Surrogate-model predictions for real and hypothetical materials:

We ran ML-r2SCAN+rVV10 on monoclinic RhMnBi₆ (space group C2/m) and found that its estimated energy gap is 0.0 eV.